At the ML-r²SCAN+rVV10 level, Ag₂Li₃Sb₅S₁₅ [P1̄] shows a universal anisotropic index of 1.62.